Q: What does ML-r2SCAN give for Ni3Si/3C-SiC(110)?
A: The energy per unit interface area is 2.1 J m-2.

Task: estimate the ML-r2SCAN result for Pt2Si/α-Ga2O3(11-20).
Answer: energy per unit interface area 0.0 J m-2

Task: estimate the ML-r2SCAN result for Y/F-terminated diamond(111).
Answer: energy per unit interface area -6.3 J m-2

Q: What does ML-r2SCAN give for SrGe on AlGaN2(0001)?
A: The energy per unit interface area is 1.3 J m-2.

Task: estimate the ML-r2SCAN result for Ti2AlC/BP(110).
Answer: energy per unit interface area -0.1 J m-2

Q: What does ML-r2SCAN give for Er3Si5/Ga2AsSb(001)?
A: The energy per unit interface area is 0.2 J m-2.

Q: What does ML-r2SCAN give for Ca5Ge3/InP(001)?
A: The energy per unit interface area is -0.7 J m-2.

Task: estimate the ML-r2SCAN result for YNi3/Si(001), with segregated Ag.
Answer: energy per unit interface area -0.2 J m-2